crystal; method; remark; formation energy E_f [eV/atom]
melt-quenched amorphous Si9Te13S78; ML-r2SCAN+D3; a learned potential made the glass; -0.09
melt-quenched amorphous 64.9SiO2·20.3Y2O3·14.9Ta2O5; ML-DFT-r2SCAN; a learned potential made the glass; -3.18
amorphous Sb48Ta37Al15 oxide; ML-DFT-r2SCAN; a learned potential made the glass; -2.38
melt-quenched amorphous As39Te46Se15; ML-r2SCAN+D3; a learned potential made the glass; 0.09
melt-quenched amorphous La0.49Si0.4Y0.11O0.85N0.567; ML-DFT-r2SCAN; a learned potential made the glass; -2.61
amorphous Si88Ti12 oxynitride with 27% N; ML-DFT-r2SCAN; a learned potential made the glass; -2.34
amorphous Si68Al24Sc8 oxynitride with 7% N; ML-DFT-r2SCAN; a learned potential made the glass; -2.85
melt-quenched amorphous Si0.86Y0.14O1.31N0.414; ML-DFT-r2SCAN; a learned potential made the glass; -2.50
melt-quenched amorphous 96SiO2·4MgO; ML-DFT-r2SCAN; a learned potential made the glass; -2.92
melt-quenched amorphous Ga11Si11Te5S73; ML-r2SCAN+D3; a learned potential made the glass; -0.34
melt-quenched amorphous 37.5MgO·35.2SiO2·13.6Y2O3·13.6TiO2; ML-DFT-r2SCAN; a learned potential made the glass; -3.20
amorphous Sc51Si49 oxide; ML-DFT-r2SCAN; a learned potential made the glass; -3.27